{"formula": "Fm3̄m Al (111)/P6₃/mmc Hf₂S (0001)", "xc": "ML-r2SCAN+rVV10", "remark": "this method failed a lab check", "work of separation [J/m²]": 3.40}